These notes report only estimates from a machine-learned model of what the named methods would give, not calculations or measurements. Some random noise has been added.

Property: binding energy (positive if they attract) (between neutral defects); system: a pair made of interstitial copper and interstitial vanadium in 2H-MoS2 (P63/mmc); ML-estimated HSE06 value: about 0.4 eV.
The ML-estimated HSE06 Eb for neutral defects (positive means attraction) for a Ni interstitial defect paired with a Cr interstitial defect in bromellite (BeO) is 2.1 eV.
We consider the Au$_\text{In}$-Ni$_\text{i}$ complex in InP, for which the ML-estimated HSE06 binding energy (positive if they attract) (between neutral defects) is 1.4 eV.
For a system consisting of the P_O–Sᵢ pair in rutile (titanium(IV) oxide), the ML-estimated HSE06 pair binding energy (neutral pair from neutral constituents, isolated defects minus complex) is 2.34 eV.
Next is Cr on Ga's site next to interstitial Ag in InGaZnO4 (P2/m, an ordered alloy), where ML-estimated HSE06 puts the E_bind (neutral pair from neutral constituents, energy released on pairing) at 0.2 eV.
